# A fitted model's guesses for real and hypothetical materials

When vacancy-mediated holmium self-diffusion in Ho$_{4}$AsS$_{3}$ [Pm-3m] (path: the easiest) is calculated with ML-r²SCAN+rVV10 on a learned potential's paths, the migration barrier is 1.9 eV.

When Gd2Ge2O7 [Fd-3m] is calculated with ML-DFT (r2SCAN), the conduction-band effective mass is 0.4 m₀.

When the (111) surface of Sc6U2C4N5 [Cm] is calculated with an ML model of the study of adsorption in HSE06 (starting from r²SCAN's structures), the energy of chlorine adsorption with the Heyd–Scuseria–Ernzerhof (HSE06) functional is -2.2 eV.

We ran ML-DFT (PBEsol) on the PtMgPd (0001) surface [R-3] and found that its electron work function is 4.6 eV.

When Zr$_{3}$Si$_{3}$C$_{5}$ [P6$_{3}$/mmc] is calculated with ML-DFT (r2SCAN), the plasma frequency is 3.8 eV.

We ran ML-DFT (r2SCAN) on BaP2H8CO11 [P21] and found that its bulk modulus B$_{0}$ is 36 GPa.

When WN on BP(110) is calculated with ML-DFT (r2SCAN), the interface energy is -0.3 J/m².

We ran ML-r²SCAN, averaged at 300 K, over all directions on SrBa$_{6}$I$_{14}$ [R-3] and found that its ⟨m$_{h}$*⟩ is 4 m₀.

When RhIn on Ge(111) is calculated with ML-DFT (r2SCAN), the interface energy is 0.5 J/m².

When interstitial Co in Cu2In2TeS3 [C2] is calculated with an ML model of the study of a defect (r²SCAN, against HSE06's band edges) (remark: further charges may be stable), the ΔE$_{f}$ of the defect at midgap under optimal growth conditions for its formation is 1.6 eV.

When amorphous Ca$_{0.81}$Al$_{0.19}$O$_{1.095}$ is calculated with ML-DFT (r2SCAN) (remark: a learned potential made the glass), the dielectric constant κ (static) is 13.

When InGeAsSe [P6$_{3}$mc] is calculated with ML-hybrid DFT (HSE06), the estimated band gap E$_{g}$ is 0.8 eV.

When the C$_{28}$H$_{20}$Cl$_{6}$N$_{4}$ (10-1) surface [P-1] (from the bulk band edges) is calculated with ML-hybrid DFT (HSE06), the valence band maximum below the vacuum level is 5.7 eV.

We ran ML-r²SCAN+rVV10 on amorphous Sn$_{0.47}$Zn$_{0.33}$Ge$_{0.15}$In$_{0.05}$O$_{1.645}$ (remark: a learned potential made the glass) and found that its ΔE$_{form}$ is -1.7 eV atom⁻¹.

We ran ML-DFT (r2SCAN) on the (101) surface of HfFeGe2 [P4/nmm] and found that its electron work function is 4.6 eV.

We ran ML-DFT (r2SCAN) on the (100) surface of CoB2O4 [Fd-3m] (from the bulk band edges) and found that its valence band maximum below the vacuum level is 6.7 eV.

When Hf$_{5}$Si$_{3}$ deposited on Si(100), with segregated Sb is calculated with ML-DFT (r2SCAN), the interface energy is 1.1 J/m².

We ran an ML model of a dielectric-dependent hybrid + spin-orbit coupling on the PbTiO$_{3}$/Y$_{0.5}$Bi$_{0.5}$GaO$_{3}$ heterojunction, pseudomorphic on PbHf$_{0.75}$Sn$_{0.25}$O$_{3}$(001) (remark: this method failed a lab check) and found that its valence band lineup (PbTiO$_{3}$ measured from Y$_{0.5}$Bi$_{0.5}$GaO$_{3}$) is 0.3 eV.

We ran ML-DFT (r2SCAN) on AlZnSrNaS$_{4}$ [Pc] and found that its estimated band gap E$_{g}$ is 3.5 eV.

We ran ML-r²SCAN+U+rVV10 on Nb$_{2}$Fe$_{2}$O$_{7}$ [C2/m] (remark: without LO-TO splitting) and found that its maximum zone-center phonon frequency (no LO-TO splitting) is 909 cm-1.

We ran ML-r²SCAN+rVV10 on SnBiSe$_{2}$Br [Pnma] and found that its m$_{h}$* is 1.0 m₀.

We ran ML-r²SCAN+rVV10 with HSE06 band edges on a tetragonal Ca$_{4}$As$_{2}$O(001)/monoclinic HfO$_{2}$(111) stack and found that its valence band lineup (Ca$_{4}$As$_{2}$O measured from HfO$_{2}$) is 3.7 eV.

We ran ML-DFT (r2SCAN) on the Cu$_{2}$SeS (211) surface [P4/nmm] and found that its r2SCAN E$_{ad}$(CH$_{3}$) is 0.6 eV.

When Au$_{2}$MnMgO$_{6}$ [C2/c] is calculated with ML-r²SCAN+U+rVV10, the conduction-band effective mass is 2.5 m₀.

We ran ML-r²SCAN+rVV10 with HSE06 band edges on a rock-salt MgO(100)/antifluorite K$_{2}$Te(110) stack and found that its valence band lineup (MgO measured from K$_{2}$Te) is -1.6 eV.

We ran ML-r²SCAN+rVV10 with HSE06 band edges on an orthorhombic YF$_{3}$(111)/rhombohedral Al$_{2}$O$_{3}$(01-12) stack and found that its valence band lineup (YF$_{3}$ measured from Al$_{2}$O$_{3}$) is -2.8 eV.

We ran ML-DFT (r2SCAN) on Cr$_{22}$MoC$_{6}$ [Fm-3m] and found that its bulk modulus B$_{0}$ is 146 GPa.

When Fm-3m VN(100) on Pbcn W2C(010), fit 2 is calculated with ML-r²SCAN+rVV10 (remark: this method failed a lab check), the separation work is 3.7 J/m².

When a film of largely disordered Mo$_{3}$Si on ZrO$_{2}$, interfacial oxygen 2 nm⁻² is calculated with ML-DFT (r2SCAN) (remark: a learned potential made the glass; this method failed a lab check), the effective workfunction Φ$_{eff}$ is 4.2 eV.

We ran ML-r²SCAN+U+rVV10 on Cu$_{6}$GdNaO$_{8}$ [Pm-3] and found that its estimated band gap E$_{g}$ is 0.7 eV.

We ran ML-DFT (r2SCAN) on Ca$_{6}$Al$_{2}$Mo [P4$_{2}$/mnm] and found that its plasma frequency is 1.9 eV.

When W$_{3}$Cr$_{3}$La$_{4}$Ca$_{2}$C$_{9}$ [Pm] is calculated with ML-DFT (r2SCAN), the shear elastic modulus is 58 GPa.